Estimates, from a fitted model

# ML-estimated direct gap E_g^d [eV]; ML-estimated bulk modulus [gigapascals]; ML-estimated mean atomic volume [Å³ per atom]; ML-estimated total thermal conductivity [W/mK]; ML-estimated formation enthalpy [eV/atom]
SrHoRbSe3: 3.36, 37.1, 30.3, 1.7, -2.08
AgHoSe3Sr: 2.40, 51, 25.3, 1.0, -1.69
Rb3TbCl6: 6.86, 16.1, 34.9, 0.9, -2.42
C2/m AlBiI6: 2.27, 10.9, 41.8, 0.43, -0.59
C0.026Ge0.966N0.0064In0.0016: 0.77, 75, 21.9, 9, 0.05
K4AlMo2AsO12: 4.68, 36.5, 15.79, 1.6, -2.25
Ga0.09Ge0.91: 0.77, 69, 21.9, 11, 0.00
Cs0.96Ag0.04In5S8: 2.59, 46.6, 24.4, 1.3, -0.87